Estimates, from a fitted model

The ML-estimated fundamental band gap of Al0.85Ga0.15As0.4Sb0.6 takes the value 1.9 eV.